Approximate values from a learned model for real and hypothetical materials (not first-principles results):

amorphous Li-Mg-Y (17 at.% Mg and 7 at.% Y, balance Li) was studied in ML-r2SCAN (remark: a learned potential made the glass), where its formation energy per atom equals -0.05 eV atom⁻¹.
Pm-3m YMg(111) on R32 Ni3S2(10-11) was studied in ML-r2SCAN+rVV10 (remark: this method failed a lab check), where its work of separation per unit area equals 3.19 J/m2.
Co vacancy diffusion in Co3Cu (Pm-3m) (path: the easiest) was studied in ML-r2SCAN on a learned potential's paths, where its activation barrier for hopping equals 0.92 eV.
the (20-1) CsV2ReTe3 surface (P2_1/m) was studied in ML-r2SCAN+rVV10, where its E_vac − EF equals 3.07 eV.
Sr3SbSe4 (I4/mmm) was studied in ML-r2SCAN+rVV10, where its ΔEf equals -1.80 eV atom⁻¹.
Within ML-HSE06, the (001) surface of K2HgGeS4 (I-42m) (from the bulk band edges) is found to have an ionization energy of 5.13 eV.
Be in Mo at 800 K was studied in ML-r2SCAN, where its grain boundary segregation free energy equals -1.33 eV.
Within ML-r2SCAN+rVV10, amorphous Ge-As-Sn (28 at.% As and 12 at.% Sn, balance Ge) (remark: a learned potential made the glass) is found to have an elastic modulus of 60 GPa.
Ru incorporated on the Ge sublattice (Ru_Ge) in Ge3Si13 (P1) was studied in an ML model of the study of a defect (r2SCAN, against HSE06's band edges) (remark: further charges may be stable), where its formation energy of the defect with the Fermi level at mid-gap, under growth conditions that favour it equals 2.73 eV.
the Ca3Ta/amorphous ZrO2 interface was studied in ML-r2SCAN (remark: a learned potential made the glass), where its unrelaxed work of separation equals 3.48 J/m2.
PbTiO3/Ca0.5Pb0.5SnO3 on Ba0.5Pb0.5SnO3(001) was studied in an ML model of a dielectric-dependent hybrid+SOC (remark: this method failed a lab check), where its conduction band offset (second layer relative to the first layer) equals 0.43 eV.
the (10-10) VNiGa surface (P-62m) was studied in ML-r2SCAN, where its E_vac − EF equals 4.57 eV.
SnGeSe2 (R3m) (temperature: 300) was studied in ML-r2SCAN+rVV10, where its lattice contribution to the thermal conductivity at 300 K (directional average, single isotope per element, r2SCAN + BTE) equals 1.55 W/mK.
Within ML-HSE06, Sn on In's site in InAlSb2 (I-42d) (remark: further charges may be stable) is found to have a (0/+1) CTL above the VBM of 1.25 eV.
a Ta/CdZnTe2(001) Schottky contact was studied in ML-r2SCAN, where its interfacial energy equals 0.77 J/m2.
V2C(111) (ζ-Fe2N structure) covered by K(110) was studied in ML-r2SCAN+rVV10 (remark: this method failed a lab check), where its interface separation energy equals 1.02 J/m2.
Within ML-r2SCAN, Ag alloyed with La (T = 650 K) is found to have a grain boundary segregation free energy of -0.92 eV.
the InGaAs (In fraction 0.6875)/In0.3125Ga0.6875As0.3125P0.6875 heterojunction, pseudomorphic on InP(001) was studied in ML-HSE06+SOC (remark: this method failed a lab check), where its conduction band offset (second layer relative to the first layer) equals 0.49 eV.
the (0001) BiGaTeO6 surface (P-31c) was studied in ML-r2SCAN+rVV10, where its ionization energy equals 5.62 eV.
amorphous Se-As-Si-Ge (24 at.% As, 12 at.% Si and 5 at.% Ge, balance Se) was studied in ML-r2SCAN+D3 (remark: a learned potential made the glass), where its estimated E_gap (excl. tail states) equals 1.89 eV.
Within ML-r2SCAN+rVV10, amorphous Ta58Si23Co19 oxide (remark: a learned potential made the glass) is found to have a formation energy per atom of -2.88 eV atom⁻¹.
La2Se5 (I4/m) was studied in ML-r2SCAN+rVV10, where its estimated energy gap equals 0.64 eV.
the (110) LiBaGaAs2 surface (C2/m) (from the bulk band edges) was studied in ML-HSE06, where its ionization energy equals 3.56 eV.
Within ML-r2SCAN with HSE06's shift, amorphous Sb42Ge4Te43S11 (remark: a learned potential made the glass; this method failed a lab check) is found to have an estimated optical gap E_opt from Tauc extrapolation of 0.68 eV.